Machine-learning estimates, not calculations

| compound | functional | remark | work of separation [J/m²] |
|---|---|---|---|
| Pm-3m ScPt3(100) on C2/m CuAl(10-1) | surrogate r²SCAN+rVV10 | - | 4.4 |
| Pm-3m ZrRu(110) on Fm-3m PbF2(110) | surrogate r²SCAN+rVV10 | this method failed a lab check: work of separation | 2 |
| P6/mmm SrPd5(11-21) on Fd-3m HfMo2(111) | surrogate r²SCAN+rVV10 | - | 4.5 |
| V5Si3(101) on BeSiN2(010) | surrogate r²SCAN+rVV10 | this method failed a lab check: work of separation | 2.8 |
| ScSb(100) on HfW2(100) | surrogate r²SCAN+rVV10 | - | 2.6 |
| P6322 Ni3N(11-21) on P63mc PbI2(0001) | surrogate r²SCAN+rVV10 | this method failed a lab check: work of separation | 0.7 |
| LaSF(101) on NaErS2(10-14) | surrogate r²SCAN+rVV10 | - | 1.1 |
| Fe3O4(111) on Si(111) | surrogate r²SCAN+rVV10 | this method failed a lab check: work of separation | 2.4 |